Approximate values: calculated results with some random noise added.

For a system consisting of Ga in place of Ge or Si at the interface of Ge on Si0.25Ge0.75(001) (1.59×10¹⁴ per cm²) (remark: the alloy is an ordered stand-in), the approximate hybrid DFT (HSE06) partition energy (inside Ge less inside Si0.25Ge0.75) is -0.13 eV.
The predicted valence offset (film less substrate) for cubic ZrO2(110)/BaBiO3(111), using approximate r2SCAN+rVV10 with HSE06 band edges, is about -1.80 eV.
Estimated segregation energy at the deepest site for Na in Ir at 700 K (approximate DFT (r2SCAN)): -1.1 eV.
For reference, the approximate DFT (r2SCAN) transition level above valence band (+3/+1) for a pair made of F substituting for N and Si substituting for Ga in wurtzite gallium mononitride is about 1.57 eV.
With exchange and correlation described by approximate DFT (r2SCAN), the segregation energy at the deepest site for Ti-doped Au at 750 K is -0.5 eV.
Approximate DFT (r2SCAN) predicts the transition level above valence band (+5/+3) for a pair made of N substituting for O and a H interstitial defect in bixbyite scandium sesquioxide (remark: N_O–H_i(+5) may not be converged) to be 0.39 eV.
Evaluating the electron barrier from the lower sheet into the upper for a vertical ZrS3/SnS heterostructure of monolayers with approximate r2SCAN+rVV10 with HSE06 band edges gives about -1.44 eV.
According to approximate r2SCAN+rVV10, the work of separation for Pm-3m LaZn(111) on Pbcn W2C(010) equals 3.61 J/m².
With the approximate hybrid DFT (HSE06) functional, the migration barrier (in all three dimensions) for Ga-vacancy-assisted migration of Ga-site Hf in zinc blende gallium(III) antimonide (2- charge state) (remark: At the lowest form or the saddle a carrier is only weakly bound, and spreads over much of the supercell) works out to 1.9 eV.
Our approximate r2SCAN (VASP, relaxed) estimate of the segregation energy from the bulk for P in a void of the film (site 3, with 4 Ti and 4 Si as neighbours) at a contact of amorphous Ti0.50Si0.50 on Si, sample 17 is -0.76 eV.
In this work, the migration barrier (within the (0 0 1) plane) for Ag hopping between interstitial positions in wurtzite zinc monoxide (1+ charge state) at the approximate hybrid DFT (HSE06) level is about 0.1 eV.
